Output of a DFT surrogate (not first-principles results)

When a Se-on-Ra antisite in Ra2LiAg3Se4 [I4/mmm] is calculated with ML-r2SCAN+rVV10 with HSE06 band edges (remark: further charges may be stable), the donor level (0/1+) above E_v is 0.2 eV.

When In0.4375Ga0.5625As/In0.3125Al0.6875As on InP0.5625Sb0.4375(110) is calculated with ML-HSE06 + SOC (remark: this method failed a lab check), the valence band discontinuity ΔE_v (positive if higher in the first layer) is 0.3 eV.